# Values estimated by a neural network

1. Ta3AlN6 in Ibca, #73: ML-DFT (r2SCAN) hole mass 0.82 m_e